Output of a DFT surrogate for materials that may not exist

ZnGeAsP in I212121 | ML-r²SCAN | largest thickness-shear coupling k² 0.2 %
Al2Zn4GaCo2 in Cmmm, orthorhombic | ML-r²SCAN | cohesive energy with SOC 2.90 eV atom⁻¹
Mg10V5Cu3 in P-4b2, tetragonal | ML-r²SCAN | bulk modulus of elasticity 62 GPa
Ti3W(VO4)6 in R3, rhombohedral | ML-r²SCAN | maximum longitudinal phonon frequency at the Gamma point 1064 cm⁻¹